## orthorhombic Ti12Zr5SrSb3O2 (space group Imm2)
ML-DFT (r2SCAN) results
plasma energy: 1.8 eV

## monoclinic Rh3Re2W (space group P2/c)
ML-DFT (r2SCAN) results
plasma energy: 5.3 eV